Surrogate-model predictions

surrogate r2SCAN+rVV10 gives Im-3m Nb(100) on I-42d CaGeN2(001) (remark: this method failed a lab check: work of separation) a work of separation per unit area of 3.31 J m-2.
surrogate r2SCAN+rVV10 gives Pm-3m YMg(100) on P6/mmm TaB2(10-12) a work of separation per unit area of 3.45 J m-2.
surrogate r2SCAN+rVV10 gives Fm-3m Pd(110) on Fm-3m K2PtCl6(100) (remark: this method failed a lab check: work of separation) a work of separation per unit area of 0.55 J m-2.
surrogate r2SCAN+rVV10 predicts that gold(111) on germanium dioxide (110) (rutile structure) (remark: this method failed a lab check: a work of adhesion's change between two substrates) has an interface separation energy of 0.64 J m-2.
surrogate r2SCAN+rVV10 gives Pa-3 SrN2O6(100) on F-43m ZnS(100) a work of separation per unit area of 0.29 J m-2.
surrogate r2SCAN+rVV10 predicts that hexagonal potassium antimonide (0001) with a 6H silicon carbide (0001)A overlayer has a work of separation per unit area of 1.18 J m-2.
surrogate r2SCAN+rVV10 gives fcc rhodium(100) with a cubic ScPt3(100) overlayer a work of separation per unit area of 4.49 J m-2.
surrogate r2SCAN+rVV10 gives hexagonal gallium nitride (11-20) with a rhombohedral CaPdF6(01-12) overlayer a work of separation per unit area of 1.38 J m-2.
surrogate r2SCAN+rVV10 gives δ-Ni2Si(001) with an orthorhombic BaPd(111) overlayer a work of separation per unit area of 2.31 J m-2.
surrogate r2SCAN+rVV10 gives cubic TiIr3(100) with a tetragonal CuMnAs(100) overlayer a work of separation per unit area of 4.12 J m-2.
surrogate r2SCAN+rVV10 gives cubic SrMg(111) with an orthorhombic YGe(001) overlayer a work of separation per unit area of 1.53 J m-2.
surrogate r2SCAN+rVV10 gives AgMg(110) on Pt-terminated PtCoO2(0001) (delafossite type) (remark: this method has passed no lab check, and failed one on pairs that react) an interface separation energy of 4.3 J m-2.